{"compound": "Y3ZrIr4(1 1 0) surface", "space_group": "P4/mmm", "method": "ML-r2SCAN", "electron work function [eV]": 3.73}
{"compound": "Y26.6La8.5Ta3.5O61.4 glass", "method": "ML-r2SCAN", "remark": "a learned potential made the glass", "formation energy per atom [eV atom⁻¹]": -3.46}
{"compound": "Ca2SiO4 (C2S)", "space_group": "P2_1/c", "system": "In substituting for Si", "method": "ML-HSE06", "remark": "further charges may be stable", "(-/0) charge transition level above the VBM [eV]": 1.41}
{"compound": "K0.5Ag0.5SbO3/SrZrO3 on KTa0.5Nb0.5O3(001)", "method": "an ML model of a dielectric-dependent hybrid with spin–orbit coupling", "remark": "this method failed a lab check", "ΔEv (first layer relative to the second layer) [eV]": 0.78}
{"compound": "NaNbO3/K0.5Na0.5TaO3 on SrTiO3(001)", "method": "an ML model of a dielectric-dependent hybrid with spin–orbit coupling", "remark": "this method failed a lab check", "ΔEv (first layer relative to the second layer) [eV]": 0.09}
{"compound": "CaYCu4Al2", "space_group": "P-6m2", "system": "neutral Y monovacancy, under yttrium-rich conditions", "method": "ML-r2SCAN", "formation enthalpy [eV]": 3.20}
{"compound": "Al19Hf9.5Si8O63.5 glass", "method": "ML-r2SCAN with HSE06's shift", "remark": "a learned potential made the glass; this method failed a lab check", "estimated optical band gap (Tauc) [eV]": 6.02}
{"compound": "amorphous Si76Al13Zr11 oxynitride with 24% N", "method": "ML-r2SCAN+rVV10", "remark": "a learned potential made the glass", "gravimetric density [g/cc]": 2.88}
{"compound": "KTl2UBr8", "space_group": "P2/m", "method": "ML-r2SCAN+rVV10", "electron effective mass m* [m_e]": 10.0}
{"compound": "cubic LaZn(110) on an orthorhombic Sr2Ta2O7(010) substrate", "method": "ML-r2SCAN+rVV10 with HSE06 band edges", "remark": "this method failed a lab check", "n-type Schottky barrier [eV]": -0.07}
{"compound": "Rh (metallic rhodium)", "space_group": "Fm-3m", "system": "dilute In dopant", "method": "ML-r2SCAN", "enthalpy of solution from the pure element [eV]": -0.41}
{"compound": "Y3Hf3Sc2NO4", "space_group": "Cmmm", "method": "ML-r2SCAN, from the Fermi surface", "average unscreened plasma frequency [eV]": 2.94}